Estimates from a network trained on simulations for known or invented materials (not simulated directly):

ML-r2SCAN run on SrAgP3O9 (space group P212121), Ag and Sr on each other's sites, charge: 0 finished: energy cost of swapping two nearby atoms = 0.94 eV
ML-r²SCAN+U run on Zn5Fe2O8 (space group R3m), Zn and O on each other's sites, charge: 0 finished: energy cost of swapping two nearby atoms = 6.43 eV
ML-r²SCAN+U run on BaSnCo2O6 (barium tin cobalt oxide) (space group P4/mmm), Ba–Sn antisite pair, charge: 0 finished: energy cost of swapping two nearby atoms = 4.58 eV
ML-r2SCAN run on MnAlGe (manganese aluminum germanide) (space group P4/nmm), Al–Ge antisite pair, charge: 0 finished: energy cost of swapping two nearby atoms = 0.64 eV
ML-r2SCAN run on Cu6Zr6HCl18 (space group P1), Cu–Zr antisite pair, charge: 0 finished: energy cost of swapping two nearby atoms = 2.61 eV
ML-r2SCAN run on Hf6FePd3Au3 (space group I4/mmm), Au and Hf on each other's sites, charge: 0 finished: energy cost of swapping two nearby atoms = 1.05 eV
ML-r²SCAN+rVV10 run on Ag4CdP12 (silver cadmium phosphide) (space group Pbcn), Cd–Ag antisite pair, charge: 0 finished: energy cost of swapping two nearby atoms = 0.29 eV
ML-r2SCAN run on Ag2ZnGeS4 (space group I-4), Ag and Zn on each other's sites, charge: 0 finished: energy cost of swapping two nearby atoms = 0.49 eV
ML-r2SCAN run on TaCNi (space group Ima2), C–Ta antisite pair, charge: 0 finished: energy cost of swapping two nearby atoms = 10.01 eV
ML-r2SCAN run on MgSiAsP (space group Cc), Mg–Si antisite pair, charge: 0 finished: energy cost of swapping two nearby atoms = 1.80 eV
ML-r2SCAN run on V-Co compound VCo (space group Cmmm), Co–V antisite pair, charge: 0 finished: energy cost of swapping two nearby atoms = 1.13 eV
ML-r2SCAN run on TcFe2B (technetium iron boride) (space group Cmcm), B–Tc antisite pair, charge: 0 finished: energy cost of swapping two nearby atoms = 3.48 eV
ML-r2SCAN run on Zn2MnO4 (space group Pbam), Mn and Zn on each other's sites, charge: 0 finished: energy cost of swapping two nearby atoms = 0.92 eV
ML-r2SCAN run on Sc-V-Fe compound Sc3VFe5 (space group R-3m), Sc–Fe antisite pair, charge: 0 finished: energy cost of swapping two nearby atoms = 1.80 eV
ML-r2SCAN run on NaNbO3 (space group R3c), Na and Nb on each other's sites, charge: 0 finished: energy cost of swapping two nearby atoms = 2.78 eV
ML-r2SCAN run on Sr-Co-Ni-Pt compound Sr4Co6Ni15Pt2 (space group P-1), Pt–Ni antisite pair, charge: 0 finished: energy cost of swapping two nearby atoms = -0.14 eV